Estimates, from a fitted model

For each compound: ML-estimated θ_D [K]; ML-estimated linear thermal expansivity [10⁻⁶/K]; ML-estimated bulk modulus B [GPa]; ML-estimated average atomic volume [Å³]
Mg2Ni12Sb7: 320, 13.6, 130, 15.38
SrPt5As3: 210, 11.5, 139, 18.07
Sb2PtSe6: 190, 14.7, 39.5, 24.5
Mg4Ni7As6: 310, 16.1, 105, 14.60
GaSiNi: 400, 13.0, 139, 13.76
LuGeIn: 230, 15.2, 73, 21.9
Tm4CuZnPd2: 220, 14.7, 86, 20.7
La2.75Ce0.25Ni2B2N2.9 (I4/mmm): 330, 10.8, 139, 14.19
Cd4Cu7As6: 200, 18.9, 76, 17.43
Na0.8Cu0.2S2: 260, 25.5, 23.9, 22.2
F2: 160, 44.1, 4.01, 15.15
Bi2Cu2Hf (P-3m1): 180, 13.3, 70, 21.7
MgCoGe3: 340, 14.2, 93, 16.70
Ti3Al0.2Ga0.8: 440, 10.5, 112, 16.61
KP15 (P-1): 290, 19.4, 20.2, 22.4
Al2B: 630, 14.0, 114, 12.50
Lu4ZnNi: 200, 12.9, 68, 23.1
Ba0.92Ni4Sn5.1Sb6.9: 270, 13.4, 85, 23.1
NaYbPb: 160, 25.0, 31.3, 29.9
Sr2CoSe0.16Ir0.84O6: 340, 10.6, 144, 12.34
LaZn3Ru4O12: 470, 8.6, 203, 10.90
KZnBi: 170, 25.8, 26.3, 32.1
Tb3Ni16Si6Au3: 350, 12.0, 160, 13.53
Fe0.8Cd0.2Sb3: 280, 13.6, 87, 23.1
HoPtN (P-62m): 290, 9.1, 189, 15.17
Tb3Si4Ni4: 380, 11.8, 123, 16.23
Nb0.4Rh1.6: 430, 8.2, 264, 14.32
SnSBaO (Fm-3m): 200, 14.2, 40.0, 24.3
Ru0.3Cu0.7: 370, 12.1, 183, 12.41
As11.25B0.75Ba0.85Ir4: 310, 8.5, 140, 18.52
LaAgCo2: 210, 12.7, 84, 18.40
CeScIn3Pd6: 220, 15.1, 116, 18.22